{"compound": "VMo2Si", "space_group": "Fm-3m", "method": "ML-r2SCAN", "formation enthalpy [eV atom⁻¹]": -0.31}
{"compound": "Na3Ac6TlB2O8", "space_group": "P63/mmc", "method": "ML-r2SCAN", "formation enthalpy [eV atom⁻¹]": -2.48}
{"compound": "MgNi2Sn2", "space_group": "P-3m1", "method": "ML-r2SCAN", "formation enthalpy [eV atom⁻¹]": -0.24}
{"compound": "monoclinic Cs12GaGe4SbO18", "space_group": "No. 8", "method": "ML-r²SCAN+rVV10", "formation enthalpy [eV atom⁻¹]": -1.93}
{"compound": "hexagonal AgNi2AuS4 (silver nickel gold sulfide)", "space_group": "No. 187", "method": "ML-r²SCAN+U", "formation enthalpy [eV atom⁻¹]": -0.31}
{"compound": "Mo2ReC3", "space_group": "P-62m", "method": "ML-r2SCAN", "formation enthalpy [eV atom⁻¹]": -0.09}
{"compound": "ScPtZn4", "space_group": "P6/mmm", "method": "ML-r2SCAN", "formation enthalpy [eV atom⁻¹]": -0.49}
{"compound": "orthorhombic Hf3Sc4TaPt8 intermetallic", "space_group": "No. 38", "method": "ML-r2SCAN", "formation enthalpy [eV atom⁻¹]": -1.18}